Machine-learning estimates, not calculations

BaAg₂(011) [Imma]/TiAl₃(101) [I4/mmm] junction by ML-estimated r2SCAN+rVV10 → work of separation per unit area 1.79 J m⁻²
Pd(111) [Fm3̄m]/Zr₂Se(100) [Pnnm] junction by ML-estimated r2SCAN+rVV10 → work of separation per unit area 3.22 J m⁻²